Surrogate-model predictions

We ran surrogate r2SCAN+rVV10 on tetragonal pentamolybdenum trisilicide (110) on top of CsCl-type YbPd(111) and found that its work of separation is 3.42 J/m2.
When orthorhombic Nb3B4(001) on top of cubic iron rhodium (110) is calculated with surrogate r2SCAN+rVV10, the work of separation is 3.9 J/m2.
When a film of cerium(111) on orthorhombic perovskite-type yttrium orthoaluminate (001) is calculated with surrogate r2SCAN+rVV10 (remark: this method failed a lab check: a work of adhesion's change between two substrates), the work of separation is 1.88 J/m2.
When a film of lead(111) on CuAl2-type dinickel boride (101) is calculated with surrogate r2SCAN+rVV10 (remark: this method has passed no lab check, and failed one on pairs that react), the work of separation is 2.4 J/m2.
When rhombohedral potassium lanthanum sulfide (0001) on top of hexagonal lithium phosphide (0001) is calculated with surrogate r2SCAN+rVV10, the work of separation is 0.59 J/m2.
When rhombohedral molybdenum diboride (10-11) on top of hexagonal niobium gallium carbide (10-10) is calculated with surrogate r2SCAN+rVV10, the work of separation is 3.12 J/m2.
We ran surrogate r2SCAN+rVV10 on a film of scandium(0001) on β-NaFeO2-type lithium gallate (100) (remark: this method failed a lab check: a work of adhesion's change between two substrates) and found that its work of separation is 2.96 J/m2.
When monoclinic Pt6Si5(001) on top of zinc-blende zinc telluride (100) is calculated with surrogate r2SCAN+rVV10 (remark: this method failed a lab check: work of separation), the work of separation is 1.28 J/m2.
We ran surrogate r2SCAN+rVV10 on hexagonal tungsten disulfide (0001) on top of orthorhombic neodymium gallate (110) and found that its work of separation is 0.44 J/m2.
We ran surrogate r2SCAN+rVV10 on Fm-3m PaN(111) on Pm-3m LaZn(111) and found that its work of separation is 2.2 J/m2.
We ran surrogate r2SCAN+rVV10 on P63/mmc Ta4AlC3(0001) on P21/c Pd7Se2(001) and found that its work of separation is 4.13 J/m2.
When monoclinic arsenic triselenide (010) on top of cubic cesium fluoride (100) is calculated with surrogate r2SCAN+rVV10, the work of separation is 0.25 J/m2.